Approximate values from a learned model for materials that may not exist (not first-principles results)

formula; symmetry; case; functional; remark; result
glassy Ga₀.₉₁Hf₀.₀₉O₁.₅₄; -; -; ML-DFT (r2SCAN); a learned potential made the glass; total dielectric constant (electronic + ionic) 12.0
GaSb₀.₃₁₂₅As₀.₆₈₇₅/In₀.₂₅Al₀.₅₆₂₅Ga₀.₁₈₇₅As₀.₂₅Sb₀.₇₅ heterostructure on InP(001); -; -; ML-HSE06 + spin-orbit coupling; this method failed a lab check; VBM of GaAs₀.₆₈₇₅Sb₀.₃₁₂₅ relative to In₀.₂₅Al₀.₅₆₂₅Ga₀.₁₈₇₅As₀.₂₅Sb₀.₇₅ -0.14 eV
GaInS (11-21); #156; -; ML-RPBE; -; RPBE adsorption energy of CO -0.01 eV
single-layer GeS supported on graphite; -; -; ML-r2SCAN+rVV10; -; unrelaxed separation energy per unit area 0.33 J/m^2
YMg₂Ba₃; #8; -; ML-DFT (r2SCAN); -; predicted energy band gap 0.00 eV
CsCN₃O₆; #14; -; ML-DFT (r2SCAN); -; ΔH_f -0.58 eV atom⁻¹
orthorhombic BaCeO₃(010)/cubic GaAs(110) interface; -; -; ML-r2SCAN+rVV10 with HSE06 band edges; -; VBM of BaCeO₃ relative to GaAs -1.97 eV
crystalline Nb₃ZrN₄/amorphous SiO₂ interface; -; -; ML-DFT (r2SCAN); "a learned potential made the glass; this method failed a lab check"; EWF 4.09 eV
KCsCoF4; I4mm; -; ML-hybrid DFT (HSE06); -; predicted energy band gap 5.04 eV
HfGd₃O₅N (110); #36; -; ML-DFT (r2SCAN); -; ionization energy 4.35 eV
SnGa₆In₂Y₅Ba₅; #8; -; ML-DFT (r2SCAN); -; rigidity modulus 23.7 GPa
orthorhombic Ti₃B₄(001) deposited on cubic SrTiO₃(100); -; -; ML-r2SCAN+rVV10; this method failed a lab check; ideal work of separation 2.83 J/m^2
Au₂CaF₈; #14; neutral vacancy on the Ca sublattice, Ca-rich regime; ML-DFT (r2SCAN); -; E_form 13.20 eV
Zn(OH)2; Fd-3m; -; ML-DFT (r2SCAN); -; rigidity modulus 22.2 GPa
single-layer Sb₂Te₃ supported on Cd(0001); -; -; ML-r2SCAN+rVV10 with HSE06 band edges; this method failed a lab check; n-type Schottky barrier height -0.31 eV
tetragonal CuBS₂(110)/cubic GaAs(100) interface, coincidence cell 2; -; -; ML-r2SCAN+rVV10 with HSE06 band edges; -; VBM of CuBS₂ relative to GaAs -1.19 eV
PdZn/β-Ga₂O₃(100) contact; -; -; ML-r2SCAN with HSE06 band edges; this method failed a lab check; n-type Schottky barrier height 0.46 eV
NbO/α-Ga₂O₃(0001) contact; -; -; ML-DFT (r2SCAN); -; interfacial energy -2.50 J/m^2
film of amorphous Si₀.₈Mg₀.₂O₁.₁N₀.₄₇ on Si; -; -; ML-r2SCAN with hybrid band edges; "a learned potential made the glass; this method failed a lab check"; conduction band offset (CBO, barrier for electrons) 2.24 eV
cubic Co₂MnGe(100) deposited on cubic Li₃Sb(110), coincidence cell 2; -; -; ML-r2SCAN+rVV10; this method failed a lab check; ideal work of separation 1.91 J/m^2
glassy Se₀.₆₉Sb₀.₂₄Si₀.₀₇; -; -; ML-r2SCAN+D3; a learned potential made the glass; ΔE_f -0.17 eV atom⁻¹
hexagonal Ti(0001) on tetragonal BAsO₄(100); -; -; ML-r2SCAN+rVV10 with HSE06 band edges; this method failed a lab check; n-type Schottky barrier height 1.81 eV
Bi₂S₃ (121); #62; from the bulk band edges; ML-hybrid DFT (HSE06); -; ionization energy 6.14 eV
ZrNi3 on GaN(000-1); -; -; ML-DFT (r2SCAN); -; interfacial energy 1.43 J/m^2
β-Ga₁.₂₅Al₀.₇₅O₃/β-In₀.₅Al₁.₅O₃ heterostructure on β-Ga₂O₃(−201); -; -; an ML model of a dielectric-dependent hybrid + spin-orbit coupling; this method failed a lab check; CBM of β-Al₁.₅In₀.₅O₃ relative to β-Al₀.₇₅Ga₁.₂₅O₃ 0.43 eV
CeNaGeSe₄; #4; -; ML-r2SCAN+rVV10; -; predicted energy band gap 0.77 eV
glassy Nb₀.₆₂Ta₀.₃₈Ox; -; -; ML-DFT (r2SCAN); a learned potential made the glass; total dielectric constant (electronic + ionic) 22.1
In₆Mn₆Sc; #71; -; ML-PBEsol + spin-orbit coupling; -; electrical resistivity at 300 K 112 μΩ·cm
V₃Al₃Se₄O₈; #36; -; ML-r2SCAN+U; -; rigidity modulus 29.7 GPa
hexagonal V₂AlC(0001) deposited on cubic NiSi₂(110); -; -; ML-r2SCAN+rVV10; this method failed a lab check; ideal work of separation 4.58 J/m^2
CaAu2(SO4)4; P-31m; -; ML-DFT (r2SCAN); -; rigidity modulus 18.2 GPa
AlSb₀.₄₃₇₅As₀.₅₆₂₅/Cd₀.₇₅Mg₀.₂₅S₀.₅Se₀.₅ heterostructure on GaAs(001); -; -; ML-HSE06 + spin-orbit coupling; this method failed a lab check; VBM of AlAs₀.₅₆₂₅Sb₀.₄₃₇₅ relative to Cd₀.₇₅Mg₀.₂₅S₀.₅Se₀.₅ 1.49 eV